Estimates, from a fitted model

ML-estimated enthalpy of formation from the elements [eV/atom]:
K2BeO2 = -2.13
CrBe12 = -0.07
Cu0.92Co2.07S2.6O1.4 = -0.70
SrY2 = 0.00
Ce5As3 = -1.25
PbMo4 = 0.18
Cr2HoSb3 = -0.47
Ba4Sb3S8Br = -1.45
EuBr6 = -1.10
AlI = -0.49
PdCeNaF6 = -3.15
Ir5Co6C (space group Cmmm) = 0.03
Co2In = 0.06